Machine-learning estimates, not calculations

| crystal | functional | remark | work of separation per unit area [J m⁻²] |
|---|---|---|---|
| rhombohedral Bi(01-12)/cubic ScB12(100) junction | surrogate r²SCAN+rVV10 | - | 1.28 |
| cubic Fe(110)/hexagonal Sr(10-10) junction | surrogate r²SCAN+rVV10 | - | 2.31 |
| cubic Ta(100)/hexagonal Re(10-10) junction | surrogate r²SCAN+rVV10 | - | 5.36 |
| cubic ScAs(100)/monoclinic V2Se9(110) junction | surrogate r²SCAN+rVV10 | this method failed a lab check: work of separation | 0.45 |
| tetragonal Ni3P(110)/monoclinic Sr2Ru3O10(100) junction | surrogate r²SCAN+rVV10 | - | 1.33 |
| Fd-3m PrMg2(110) on R-3m RbNdS2(10-14) | surrogate r²SCAN+rVV10 | this method failed a lab check: work of separation | 0.88 |
| hexagonal Hf2S(0001)/tetragonal Ti2N(111) junction | surrogate r²SCAN+rVV10 | - | 3.88 |
| orthorhombic SrSnO3(010)/cubic Mg3NF3(100) junction | surrogate r²SCAN+rVV10 | - | 3.23 |
| Fm-3m Rh(110) on P-3m1 La2O2Se(0001) | surrogate r²SCAN+rVV10 | this method failed a lab check: work of separation | 1.65 |
| cubic InTe(100)/cubic GaAs(110) junction | surrogate r²SCAN+rVV10 | this method failed a lab check: work of separation | 0.45 |
| tetragonal CuInS2(101)/tetragonal CuGaS2(103) junction | surrogate r²SCAN+rVV10 | - | 1.06 |
| cubic Ge(110)/orthorhombic V2MoO8(010) junction | surrogate r²SCAN+rVV10 | - | 1.34 |
| cubic NiSi2(111)/hexagonal Ta3AlC2(0001) junction | surrogate r²SCAN+rVV10 | - | 3.86 |
| hexagonal MoC(10-10)/orthorhombic CaZrO3(010) junction | surrogate r²SCAN+rVV10 | this method failed a lab check: work of separation | 1.64 |
| TiSi2(010) (Fddd)/orthorhombic KO(111) junction | surrogate r²SCAN+rVV10 | this method failed a lab check: work of separation | 0.93 |
| tetragonal MoSi2(101)/trigonal CaMg2Bi2(0001) junction | surrogate r²SCAN+rVV10 | this method failed a lab check: work of separation | 1.46 |